Neural-network predictions for possibly hypothetical materials

crystal; space group; method; result
Zn4Si3; No. 62; ML-DFT (r2SCAN); hydrostatic bulk modulus 82 GPa
YTi2Cu2Ga2; No. 166; ML-DFT (r2SCAN); states at the Fermi level 0.366 per eV per atom